Approximate values from a learned model.

formula & symmetry & case & method & remark & result \\
\hline
amorphous germanium titanium niobium oxide (Ge0.72Ti0.2Nb0.08O2.04) & - & - & ML-r2SCAN+rVV10 & a learned potential made the glass & density 3.7 g/cm³ \\
cubic Sr12GeP3N4 & No. 204 & neutral N monovacancy, N-rich & ML-r2SCAN & - & formation energy 0.4 eV \\
tetragonal AlSi & No. 139 & (0 0 1) surface & ML-r2SCAN & - & work function 4.5 eV \\
ErH2/F-terminated diamond(110) Schottky junction & - & - & ML-r2SCAN with HSE06 band edges & this method failed a lab check; 4f levels left out & electron barrier 0.7 eV \\
trigonal Ti4SiB7 & No. 164 & (10-10) surface & ML-RPBE & - & adsorption energy of N by RPBE -1.5 eV \\
Y(10-10)–GaS monolayer interface & - & - & ML-r2SCAN+rVV10 with HSE06 band edges & this method failed a lab check & electron barrier 1.7 eV \\
triclinic C18H15AlCl3P & No. 2 & - & ML-r2SCAN+rVV10 & - & formation energy -0.2 eV/atom \\
amorphous (Hf0.75Ti0.13Si0.12)O2 & - & - & ML-r2SCAN+rVV10 & a learned potential made the glass & density 7.9 g/cm³ \\
Y2BiO2(103) [I4/mmm]/TaN(100) [Fm-3m] stack & - & - & ML-r2SCAN+rVV10 & this method failed a lab check & work of separation 1.5 J/m² \\
orthorhombic GdMnB4 & No. 55 & (0 4 1) surface & ML-r2SCAN & - & adsorption energy of Cl by r2SCAN -2.4 eV \\
GaSb/In0.75Ga0.25As0.75Sb0.25 heterostructure, (110) orientation, at the in-plane lattice constant of InAs & - & - & ML-HSE06 with spin–orbit coupling & this method failed a lab check & electron barrier from the first layer into the second -0.9 eV \\
TiAl3(101) [I4/mmm] contact on LaCrO3(110) [Pnma] & - & - & ML-r2SCAN+rVV10 with HSE06 band edges & this method failed a lab check & electron barrier 1.7 eV \\
tetragonal CuGa3Si2Te2 & No. 115 & Cu monovacancy & ML-r2SCAN with HSE06 band edges & further charges may be stable & transition level above valence band (0/-1) 0.0 eV \\
monoclinic Cs4H2ICl & No. 10 & - & ML-r2SCAN+rVV10 & - & estimated band gap 3.4 eV \\
monoclinic Sc12V8C19 & No. 10 & - & ML-r2SCAN & - & plasma frequency 2.2 eV \\
orthorhombic Tb4Zn3Al & No. 47 & - & ML-r2SCAN & - & bulk modulus 65 GPa \\
hexagonal Y3NPd2Al3 & No. 189 & - & ML-PBEsol & - & formation energy -1.0 eV/atom \\
orthorhombic Ca13Th3InN10 & No. 38 & (0 0 1) surface & ML-r2SCAN & - & surface energy 0.6 J/m2 \\
Pnma Ba3GeO(010) on P-4m2 InGaSb2(001) [zincblende (100)] & - & - & ML-r2SCAN+rVV10 & this method failed a lab check & work of separation 1.2 J/m² \\
monoclinic AlVAg2Ge2O8 & No. 15 & - & ML-r2SCAN & - & estimated band gap 0.9 eV \\
Sn0.8Al0.2O1.9 deposited on GaN & - & - & ML-r2SCAN with hybrid band edges & a learned potential made the glass; this method failed a lab check & electron barrier -0.8 eV \\
orthorhombic MgSeO3 & No. 62 & Al at the Mg position & ML-r2SCAN with HSE06 band edges & further charges may be stable & transition level above valence band (+1/0) 3.4 eV \\
amorphous Si22Ge12S66 & - & - & ML-r2SCAN+rVV10 & a learned potential made the glass & formation energy -0.5 eV/atom \\
trigonal ZnRuAsO6 & No. 163 & (10-12) surface & ML-r2SCAN & - & surface energy 0.9 J/m2 \\